In place of calculations or measurements, all entries below give a machine-learned model's estimate of what the named method would yield. Some random noise has been added.

This section concerns V3Ge on Ge(110) with B at an interstitial site at the interface (remark: an idealized interface), whose segregation energy (energy change on moving the dopant from inside the semiconductor to its most stable interface site) in estimated r²SCAN is -3.2 eV.
We consider the Cu_Ge-Cu_i associate in zinc-blende Si0.5Ge0.5 (an ordered alloy), for which the estimated HSE06 complex binding energy (neutral pair from neutral constituents, > 0 is attractive) is 1.4 eV.
The relaxed work of separation for NiAl(110) deposited over Cl impurities at 1.2e15 cm⁻² on WB(112) (remark: not checked against measurements), according to estimated r²SCAN, is 0.77 J m-2.
Going by estimated HSE06, the pair binding energy (positive = bound) for neutral defects for a Cu interstitial defect paired with Br on a lattice site in α-Ge should be 1.6 eV.
If you need the binding energy of the complex for neutral pair from neutral constituents (positive if bound) for the boron-sodium pair (B_{i}–Na_{i}) in tetragonal tin monoxide, estimated HSE06 gives about 0.7 eV.
Using estimated HSE06, we find that the pairing energy (isolated defects minus complex) for neutral defects for the Al-B pair (Al_{i}–B_{Si}) in Si is 2.0 eV.
The interface segregation energy (referenced to the dopant inside the semiconductor, negative if the best interface site attracts it) that estimated r²SCAN assigns to a single Ga atom replacing Si in the interfacial region of TiPt8 (relaxed from COD 1522696)/Si(110) (remark: an idealized interface) is about -1.13 eV.
For a system consisting of the Au(111)/TiN(001) junction incorporating 1.0e15 Cl atoms per square centimetre (remark: this method has passed no lab check, and failed one on pairs that react), the estimated r2SCAN+rVV10 relaxed adhesion energy (work per area to split the interface, minimized over which surface keeps the impurity) is about 0.6 J m-2.
For a selenium–tungsten defect pair (Se_Si–W_i) in zinc-blende Si0.5Ge0.5 (modeled as an ordered alloy), we find the estimated HSE06 binding energy E_b (positive means attraction) for neutral defects to be about 0.3 eV.
In this work, the relaxed work of adhesion for Ca(001) on ScB2(10-11) with 12.7 atoms of Mn per square nanometre between them (remark: this method has passed no lab check, and failed one on pairs that react) at the estimated r2SCAN+rVV10 level is about 2.6 J m-2.
System: B-ended Mo2B(001) coated with W(110), with S at a coverage of 0.89 ML at the boundary (remark: this method has passed no lab check, and failed one on pairs that react); functional: estimated r2SCAN+rVV10; relaxed separation work: about 2.1 J m-2.
In estimated r²SCAN, the film-substrate work of separation (including relaxation, with the impurity remaining on the surface where it is more stable) associated with the Bi(0001)/Al-ended V2AlC(0001) junction incorporating Cr at 0.43 monolayer coverage (remark: not checked against measurements) is 0.9 J m-2.
In the case of a defect pair of a F-for-Si substitution and a Cr-for-Ge substitution in zinc blende GeSi (alloy in an ordered configuration), the complex binding energy (neutral defects, positive if bound) from estimated HSE06 is about 2.42 eV.
Our estimated r²SCAN estimate of the segregation energy (best interface site versus semiconductor bulk, negative values favour pile-up) for B at a site normally held by Si at an interface site in the ErSi/Si(110) stack (remark: an idealized interface) is -0.93 eV.
Question: For H_i-Zr_In in CuAu-I ordered In0.5Ga0.5As (an ordered alloy), what is the E_bind for neutral defects (energy released on pairing) in estimated HSE06? Answer: 1.3 eV.
Q: What is the estimated HSE06 association energy for neutral defects (positive means attraction) for La on Al's site next to interstitial vanadium in theta-Al2O3 (C2/m)? A: 1.4 eV.
Modelling the Zn interstitial placed at the PtGe2-on-Si(001) interface (remark: an idealized interface) with estimated r²SCAN, one finds that the interfacial segregation energy (energy at the preferred interface site, taking the semiconductor interior as zero) is -2.5 eV.
The estimated HSE06 data give the association energy for neutral pair from neutral constituents (energy released on pairing) for the W_Si–Ru_Si pair in zinc-blende SiGe (alloy with ordered site occupancy) as 0.5 eV.
